glassy As30S18Se43Si9
functional: ML-HSE06
remark: a learned potential made the glass
predicted energy gap excluding band tails: 2.50 eV

glassy AlLaSiOxNy (Al:La:Si = 50:25:25, O:N = 61:39)
functional: ML-HSE06
remark: a learned potential made the glass
predicted band gap (tail states included): 3.95 eV